Neural-network predictions for known or invented materials (not simulated directly):

ML-r2SCAN+rVV10 run on lithium uranium plutonium sulfide (Li3UPu2S6) (C2/m, monoclinic), (1 0 -1) face finished: workfunction = 3.40 eV
ML-DFT-r2SCAN run on tantalum selenide (Ta3Se4) (P63/m, hexagonal), (11-20) face finished: workfunction = 4.55 eV